Values estimated by a neural network for known or invented materials (not simulated directly):

Within ML-r2SCAN meta-GGA, Cr2FeSn6O18 in P-31m is found to have a maximum phonon wavenumber of 734 cm^-1.
InBiTeSe2 in Cm was studied in ML-r2SCAN+rVV10, where its maximum phonon wavenumber equals 198 cm^-1.
Sc3Al3TeO12 in P2_1/c was studied in ML-r2SCAN meta-GGA, where its maximum phonon wavenumber equals 883 cm^-1.
Within ML-r2SCAN meta-GGA, Ca6Pd16Si7 in Fm-3m is found to have a maximum phonon wavenumber of 356 cm^-1.